# Surrogate-model predictions (not simulated directly)

We ran ML-DFT-r2SCAN on Zr4Rh2O [Fd-3m] and found that its F_vib(1000 K) is -387 meV per atom.

When CrGe53 [F-43m] is calculated with ML-DFT-r2SCAN, the crystal binding energy relative to isolated atoms is 3.81 eV/atom.